{"compound": "orthorhombic SrCuF5", "space_group": "Immm", "system": "at 300 K", "method": "ML-DFT-r2SCAN", "cutoff frequency for 50% of the phonon heat transport [cm-1]": 78.5}
{"compound": "triclinic K2TlMnTe8", "space_group": "P-1", "method": "ML-r²SCAN+U+rVV10", "energy offset of the next same-spin conduction band [eV]": 0.15}
{"compound": "monoclinic Mg9Ta4V3Cr32", "space_group": "P21", "method": "ML-DFT-r2SCAN", "volume-specific absorption cross-section σ_abs/V of a small sphere in H₂O (400–700 nm) [μm²/μm³]": 10.2}
{"compound": "trigonal GdIn2Ga3Rh", "space_group": "P31m", "method": "ML-DFT-r2SCAN", "resistivity × MFP, worst axis [×10⁻¹⁶ Ω m²]": 28.6}
{"compound": "Mg15ZnB144As16", "space_group": "R3m", "method": "ML-DFT-r2SCAN", "average volume per atom [A^3/atom]": 9.21}
{"compound": "cubic Rb2Te", "space_group": "Fm-3m", "method": "ML-r²SCAN+rVV10", "phonon free energy F_ph(1000 K) [meV/atom]": -619}
{"compound": "CaMo2O2(PO4)2", "space_group": "P-1", "method": "ML-r²SCAN+U", "magnetic transition temperature from mean-field theory (MFT) [K]": 316}
{"compound": "monoclinic Al3InSnTe2S4", "space_group": "Cc", "method": "ML-DFT-r2SCAN", "incompressibility K [GPa]": 24}